Estimates for ideal, clean interfaces

When I4/mmm Ba2HfS4(001) on F-43m InSb(110) is calculated with ML-r2SCAN+rVV10, the work of separation is 0.35 J/m².
When a P4/mmm MnIr(101)/P2_12_12_1 BeO2H2(011) junction is calculated with ML-r2SCAN+rVV10 (remark: this method failed a lab check: work of separation), the work of separation is 0.78 J/m².
We ran ML-r2SCAN+rVV10 on a Pm-3m VTc(110)/Pm-3m TbZn(111) junction and found that its work of separation is 3.39 J/m².
We ran ML-r2SCAN+rVV10 on an Ama2 Sr2SnS4(100)/Fd-3m Ca2Nb2O7(110) junction and found that its work of separation is 0.83 J/m².
When P4/mbm Ta3B2(100) on Cc Cu2SnS3(010) is calculated with ML-r2SCAN+rVV10 (remark: this method failed a lab check: work of separation), the work of separation is 3.14 J/m².
We ran ML-r2SCAN+rVV10 on Hf(0001) on PbWO4(001) (scheelite structure) (remark: this method failed a lab check: a work of adhesion's change between two substrates) and found that its work of separation is 2.6 J/m².
When a R-3m RbLaSe2(10-14)/P6_3/mmc MoTe2(0001) junction is calculated with ML-r2SCAN+rVV10, the work of separation is 0.33 J/m².
When a P6/mmm SrAg5(10-10)/I4_1/amd TaBO4(110) junction is calculated with ML-r2SCAN+rVV10 (remark: this method failed a lab check: work of separation), the work of separation is 1.21 J/m².
When a Fd-3m Bi2Ir2O7(111)/F-43m CuCl(111)A junction is calculated with ML-r2SCAN+rVV10 (remark: this method failed a lab check: work of separation), the work of separation is 0.89 J/m².
When a Fd-3m Fe3O4(100)/Fm-3m PbSe(100) junction is calculated with ML-r2SCAN+rVV10 (remark: this method failed a lab check: work of separation), the work of separation is 1.06 J/m².
When a R-3m B13C2(01-12)/P2_1/c Pd7Se2(10-1) junction is calculated with ML-r2SCAN+rVV10, the work of separation is 3.75 J/m².
We ran ML-r2SCAN+rVV10 on a P6_3/mmc NiSb(0001)/P-6m2 WC(11-20) junction and found that its work of separation is 4.29 J/m².
We ran ML-r2SCAN+rVV10 on a Cmce Ga(100)/P6_222 TaGe2(0001) junction and found that its work of separation is 1.91 J/m².
When a Pnma CoB(110)/P-3m1 Ti2O(10-10) junction is calculated with ML-r2SCAN+rVV10, the work of separation is 5.49 J/m².
We ran ML-r2SCAN+rVV10 on Fm-3m HfC(100) on P63/mmc Pt2Si3(0001) and found that its work of separation is 2.9 J/m².
We ran ML-r2SCAN+rVV10 on a P-6m2 TaN(10-10)/P6_3mc CdBr2(0001) [4H polytype] junction (remark: this method failed a lab check: work of separation) and found that its work of separation is 0.22 J/m².
When a Pm-3m CoAl(110)/F-43m VFeSb(100) junction is calculated with ML-r2SCAN+rVV10 (remark: this method failed a lab check: work of separation), the work of separation is 2.72 J/m².
When a P3_121 IrGe4(0001)/P-3m1 PtTe2(0001) junction is calculated with ML-r2SCAN+rVV10, the work of separation is 0.86 J/m².
We ran ML-r2SCAN+rVV10 on a Pm-3m YbIn(111)/Cmcm TiSi2(001) junction and found that its work of separation is 1.99 J/m².
When an I-42d AgInSe2(110)/P3_221 SiO2(01-11) junction is calculated with ML-r2SCAN+rVV10, the work of separation is 0.45 J/m².
We ran ML-r2SCAN+rVV10 on the Mo(110)/WSi-terminated W5Si3-structured W5Si3(110) interface (remark: this method has passed no lab check, and failed one on pairs that react) and found that its work of separation is 4.93 J/m².
When a P-42_1c Pd4Se(001)/P6_3/mmc Dy(10-10) junction is calculated with ML-r2SCAN+rVV10, the work of separation is 4.11 J/m².
We ran ML-r2SCAN+rVV10 on a Cmcm NbB(010)/P6/mmm TaB2(0001) junction and found that its work of separation is 5.14 J/m².
When a P-3m1 PtTe2(0001)/Pm-3n V3Sn(111) junction is calculated with ML-r2SCAN+rVV10, the work of separation is 2.43 J/m².